Values estimated by a neural network for materials that may not exist

ML-r2SCAN gives Ba3Pd7Cu2 (R-3m) an average interband ε₂ between 800 and 2500 nm of 21.3.
ML-r2SCAN gives YPd6Nb2 (P-3m1) a real part of the dielectric constant at a wavelength of 633 nm of 3.4.
ML-r2SCAN+rVV10 gives a film of NdMg2(110) (Fd-3m) on dihafnium silicide (101) (I4/mcm) a ΔΦ (NdMg2 relative to Hf2Si) of -0.24 eV.
ML-r2SCAN+SOC predicts that K3In(BO3)2 (I-4m2) has a r²SCAN energy gap with spin-orbit interaction of 3.20 eV.
ML-r2SCAN gives La2TiIn3 (Pmm2) a DOS at the Fermi level of 0.552 per eV per atom.
ML-r2SCAN+rVV10 and r2SCAN predicts that Mg2BeCd4Te2S5 (Cmc21) has a highest thickness coupling coefficient k_t² of 1.22 %.
ML-r2SCAN predicts that La5ZrCoGePd2 (F-43m) has a slope of ln(magnetic moment) vs. ln(volume) of 3.92.
ML-r2SCAN+rVV10 predicts that Sb2SSe2 (R3m) has a vibrational free energy F_vib at T = 1000 K of -487 meV atom⁻¹.
ML-r2SCAN+rVV10 gives O14F16N2 (P21/c) a pressure coefficient of the band gap dE_g/dP of 13 meV/GPa.
ML-r2SCAN+rVV10 predicts that BaSr7La4As4 (P1) has an elastic constant C13 of 15 GPa.
ML-r2SCAN with HSE06 band edges gives TaIr on an O-terminated diamond(001) substrate (remark: this method failed a lab check) a p-type SBH of 2.12 eV.
ML-r2SCAN+rVV10 shifted to the HSE06 gap predicts that Rb2K3AgI6 (C2/m) has a 589 nm refractive index of 1.82.
ML-r2SCAN+rVV10 shifted to the HSE06 gap gives La2SeS2 (P-3m1) a birefringence at a wavelength of 589 nm of 0.038.
ML-r2SCAN+rVV10 gives NaCrAs2Se4S3 (C2) a hole density-of-states effective mass of 3.80 m₀.
ML-r2SCAN shifted to the HSE06 gap gives Sr2Ca4H3N3 (R-3m) a 589 nm refractive index of 2.35.
ML-r2SCAN predicts that AuGe16F31 (P1) has a predicted band-gap deformation potential dE_g/d ln V of 0.55 eV.
ML-HSE06 predicts that AuAlO3 (Cmmm) has a predicted minimum direct band gap with spin-orbit coupling of 2.47 eV.
ML-r2SCAN+rVV10 predicts that Na3Sr3TlAs4 (P63mc) has a D_calc of 4.54 g/cm3.
ML-HSE06 predicts that Nd2HfO5 (Cmcm) has a n_max − n_min of 0.042.
ML-r2SCAN predicts that SrHf2Ni2 (P4/mbm) has an inverse volume compressibility of 89 GPa.
ML-HSE06 predicts that VNb3Cl8 (Cmce) has a predicted direct band gap of 1.87 eV.
ML-PBE0, of the electrons alone, at long wavelengths gives Cs2KTaO4 (R-3) a n_max − n_min of 0.015.
ML-r2SCAN predicts that IrNiB (Fdd2) has an imaginary part of the dielectric constant due to interband transitions at 2 eV of 18.8.
ML-r2SCAN gives LiMg2EuF8 (I4/mmm) a spacing between the uppermost valence band and the next one of like spin of 0.000 eV.